ML-r²SCAN+rVV10 predicts that Zn4MnTe5 (I-4) (at T = 300 K) has a lattice thermal conductivity in 100 nm grains of 4.6 W/(m K).
ML-r²SCAN+rVV10 gives CdHfCl6 (P-31c) (at T = 300 K) a lattice thermal conductivity in 100 nm grains of 0.78 W/(m K).
ML-r²SCAN predicts that Y2Pb2O7 (Fd-3m) (at T = 300 K) has a lattice thermal conductivity in 100 nm grains of 2.21 W/(m K).
ML-r²SCAN+rVV10 gives IrTe6F3 (R-3c) (at 300 K) a lattice thermal conductivity in 100 nm grains of 1.40 W/(m K).
ML-r²SCAN gives ZnB5O7F3 (Cmc21) (at 300 K) a lattice thermal conductivity in 100 nm grains of 2.15 W/(m K).
ML-r²SCAN+rVV10 predicts that Bi6Te4Se3S2 (P2_1) (at T = 300 K) has a lattice thermal conductivity in 100 nm grains of 0.65 W/(m K).
ML-r²SCAN predicts that NaNpZn6Pb3O12 (P1) (at T = 300 K) has a lattice thermal conductivity in 100 nm grains of 1.11 W/(m K).
ML-r²SCAN predicts that Na6Ca2(CO3)4(SO4) (Fd-3) (at 300 K) has a lattice thermal conductivity in 100 nm grains of 1.06 W/(m K).
ML-r²SCAN+rVV10 predicts that SrMg2Bi2 (P-3m1) (at T = 300 K) has a lattice thermal conductivity in 100 nm grains of 3.76 W/(m K).
ML-r²SCAN+rVV10 gives CaSnTe2 (P21/m) (at 300 K) a lattice thermal conductivity in 100 nm grains of 1.26 W/(m K).
ML-r²SCAN predicts that BaMg3SnN4 (P222_1) (at T = 300 K) has a lattice thermal conductivity in 100 nm grains of 2.88 W/(m K).
ML-r²SCAN+U gives CdPt2N6 (Fdd2) (at T = 300 K) a lattice thermal conductivity in 100 nm grains of 5.2 W/(m K).
ML-r²SCAN+U predicts that Sr3Al3SbSi2O14 (P321) (at T = 300 K) has a lattice thermal conductivity in 100 nm grains of 2.28 W/(m K).
ML-r²SCAN+rVV10 predicts that RbLaSe2 (R-3m) (at T = 300 K) has a lattice thermal conductivity in 100 nm grains of 2.52 W/(m K).
ML-r²SCAN+U gives AgNiF3 (C2/c) (at 300 K) a lattice thermal conductivity in 100 nm grains of 1.43 W/(m K).
ML-r²SCAN+U predicts that TiWO2 (P6_3/mmc) (at T = 300 K) has a lattice thermal conductivity in 100 nm grains of 12.1 W/(m K).
ML-r²SCAN gives GdSc3CS2O2 (P1) (at T = 300 K) a lattice thermal conductivity in 100 nm grains of 3.62 W/(m K).
ML-r²SCAN predicts that Ga2WN4 (P-4) (at T = 300 K) has a lattice thermal conductivity in 100 nm grains of 16.7 W/(m K).
ML-r²SCAN predicts that Sr3Hf2O7 (Fmm2) (at T = 300 K) has a lattice thermal conductivity in 100 nm grains of 1.92 W/(m K).
ML-r²SCAN gives RbAu(SeO4)2 (P-1) (at T = 300 K) a lattice thermal conductivity in 100 nm grains of 1.05 W/(m K).
ML-r²SCAN+rVV10 predicts that Ba2RhFeS5 (Pnma) (at 300 K) has a lattice thermal conductivity in 100 nm grains of 1.63 W/(m K).
ML-r²SCAN predicts that Gd13Mg2Si6Cl9O29 (P21/m) (at 300 K) has a lattice thermal conductivity in 100 nm grains of 1.24 W/(m K).
ML-r²SCAN predicts that Sr4PtO6 (R-3c) (at 300 K) has a lattice thermal conductivity in 100 nm grains of 3.01 W/(m K).
ML-r²SCAN gives tychite (Na6Mg2(CO3)4(SO4)) (at T = 300 K) a lattice thermal conductivity in 100 nm grains of 1.30 W/(m K).
ML-r²SCAN gives Te2SeSO10 (P-1) (at T = 300 K) a lattice thermal conductivity in 100 nm grains of 1.32 W/(m K).
ML-r²SCAN+rVV10 gives Rb2PtTeSe (Imm2) (at T = 300 K) a lattice thermal conductivity in 100 nm grains of 1.53 W/(m K).
ML-r²SCAN gives CaSmCuO3Br (P4/nmm) (at T = 300 K) a lattice thermal conductivity in 100 nm grains of 3.02 W/(m K).
ML-r²SCAN gives CsNa2Sr6(BO3)5 (C2) (at 300 K) a lattice thermal conductivity in 100 nm grains of 1.13 W/(m K).
ML-r²SCAN+rVV10 gives Ba2CaSbAs (Cmmm) (at T = 300 K) a lattice thermal conductivity in 100 nm grains of 0.87 W/(m K).
ML-r²SCAN gives Sr3LaInO6 (P4/mbm) (at 300 K) a lattice thermal conductivity in 100 nm grains of 1.91 W/(m K).
ML-r²SCAN gives BaMg2S3 (P-3m1) (at T = 300 K) a lattice thermal conductivity in 100 nm grains of 1.88 W/(m K).